Calculated results with some random noise added

According to approximate HSE06, In on Ga's site next to a vacancy of Ga in zinc-blende GaAs (remark: In_Ga–v_Ga can rearrange into a lower defect) has a -1/-2 thermodynamic level (from VBM) of 0.09 eV.